Surrogate-model predictions

With estimated r2SCAN+rVV10, we obtain for L21 Co2FeAl(110) on top of tetragonal SrMoO4(001) (remark: this method failed a lab check: work of separation) a work of separation of 0.96 J/m².

Calculations on I41/amd Mo2N(101) on P-6m2 NbN(10-10) with estimated r2SCAN+rVV10 yield a work of separation of 3.43 J/m².

With estimated r2SCAN+rVV10, we obtain for trigonal SiTe2(10-10) on top of orthorhombic Nb2B3(010) a work of separation of 2.86 J/m².

Calculations on hexagonal SrAg5(10-10) on top of cubic TiRu(110) with estimated r2SCAN+rVV10 yield a work of separation of 2.51 J/m².